Estimates for ideal, clean interfaces

Within ML-estimated r2SCAN+rVV10, LuPd (100) on top of Ca₃SnO (100) (remark: this method failed a lab check: work of separation) is found to have an interface separation energy of 1.3 J/m^2. Within ML-estimated r2SCAN+rVV10, hexagonal Co (0001) on top of Bi₂Se₃ (0001) (remark: this method failed a lab check: work of separation) is found to have an interface separation energy of 1.1 J/m^2. PrMg (100) on top of Ag (111) was studied in ML-estimated r2SCAN+rVV10, where its interface separation energy equals 1.9 J/m^2. MnIr (112) on top of CuAl₂ (101) was studied in ML-estimated r2SCAN+rVV10, where its interface separation energy equals 3.9 J/m^2. Within ML-estimated r2SCAN+rVV10, WC (112̄0) on top of ScN (100) (remark: this method failed a lab check: work of separation) is found to have an interface separation energy of 1.8 J/m^2. Fm-3m KH(100) on P42/mnm SnO2(100) was studied in ML-estimated r2SCAN+rVV10, where its interface separation energy equals 0.6 J/m^2. Within ML-estimated r2SCAN+rVV10, RuO₂ (110) on top of ZnCl₂ (010) (remark: this method failed a lab check: work of separation) is found to have an interface separation energy of 1 J/m^2. Within ML-estimated r2SCAN+rVV10, InSb (111)A on top of cubic C (111) is found to have an interface separation energy of 3 J/m^2. CoAl (100) on top of V₃B₂ (201) was studied in ML-estimated r2SCAN+rVV10, where its interface separation energy equals 5.8 J/m^2. Ca(001) on Ta-ended TaN(10−12) (tungsten carbide structure) was studied in ML-estimated r2SCAN+rVV10 (remark: this method has passed no lab check, and failed one on pairs that react), where its work of interfacial separation per unit area equals 2.3 J/m^2. Within ML-estimated r2SCAN+rVV10, MnAs (101̄0) on top of PbS (111) (remark: this method failed a lab check: work of separation) is found to have an interface separation energy of 0.4 J/m^2. Within ML-estimated r2SCAN+rVV10, MgB₂ (0001) on top of Ca (100) is found to have an interface separation energy of 3.1 J/m^2. Within ML-estimated r2SCAN+rVV10, Pt₃Ge₂ (100) on top of Pd (110) is found to have an interface separation energy of 3.6 J/m^2. CrB₄ (001) on top of SrGa₄O₇ (100) was studied in ML-estimated r2SCAN+rVV10 (remark: this method failed a lab check: work of separation), where its interface separation energy equals 2.5 J/m^2. Within ML-estimated r2SCAN+rVV10, LaYO₃ (100) on top of LaInO₃ (100) is found to have an interface separation energy of 2.7 J/m^2. Within ML-estimated r2SCAN+rVV10, TiAl(101) on Al-ended Nb2AlC(0001) (211 MAX structure) (remark: this method has passed no lab check, and failed one on pairs that react) is found to have a work of interfacial separation per unit area of 3.3 J/m^2. PdSi (011) on top of Co₂Si (101) was studied in ML-estimated r2SCAN+rVV10, where its interface separation energy equals 3.6 J/m^2. SrRuO₃ (010) on top of Fe₄N (110) was studied in ML-estimated r2SCAN+rVV10, where its interface separation energy equals 4.2 J/m^2. Within ML-estimated r2SCAN+rVV10, Fm-3m CrN(100) on C2/c Li3TaO4(001) is found to have an interface separation energy of 3 J/m^2. Pt₃Sn (111)/HfN (001) was studied in ML-estimated r2SCAN+rVV10 (remark: this method has passed no lab check, and failed one on pairs that react), where its work of interfacial separation per unit area equals 3.4 J/m^2. Within ML-estimated r2SCAN+rVV10, Hf₃Ge₂ (100) on top of PdSi (011) is found to have an interface separation energy of 3.1 J/m^2. P-6m2 WC(10-10) on R-3m Bi4Te3(10-11) was studied in ML-estimated r2SCAN+rVV10 (remark: this method failed a lab check: work of separation), where its interface separation energy equals 1.3 J/m^2. Within ML-estimated r2SCAN+rVV10, PdTe (0001) on top of Ti₅Si₃ (101̄1) is found to have an interface separation energy of 3.6 J/m^2. Within ML-estimated r2SCAN+rVV10, In (001) on top of LaGa₂ (0001) is found to have an interface separation energy of 2 J/m^2. R-3m RbErS2(0001) on R-3m Sr2NI(11-20) was studied in ML-estimated r2SCAN+rVV10, where its interface separation energy equals 0.3 J/m^2. Within ML-estimated r2SCAN+rVV10, Rh (110) on top of RbTmO₂ (101̄4) (remark: this method failed a lab check: work of separation) is found to have an interface separation energy of 1.6 J/m^2. R-3c Ti2O3(0001) on Pnma PbCl2(001) was studied in ML-estimated r2SCAN+rVV10 (remark: this method failed a lab check: work of separation), where its interface separation energy equals 1 J/m^2. Pr (0001) on top of CaO (100) was studied in ML-estimated r2SCAN+rVV10 (remark: this method failed a lab check: work of separation), where its interface separation energy equals 0.9 J/m^2. Within ML-estimated r2SCAN+rVV10, P-6m2 MoC(10-10) on F-43m ScNiBi(110) (remark: this method failed a lab check: work of separation) is found to have an interface separation energy of 2.9 J/m^2. Within ML-estimated r2SCAN+rVV10, TiH₂ (112) on top of Mg₂NF (001) (remark: this method failed a lab check: work of separation) is found to have an interface separation energy of 1.8 J/m^2. Within ML-estimated r2SCAN+rVV10, Ti (101̄0) on top of SrMg (110) is found to have an interface separation energy of 2 J/m^2. WC (112̄0) on top of NiSi₂ (111) was studied in ML-estimated r2SCAN+rVV10, where its interface separation energy equals 3.3 J/m^2.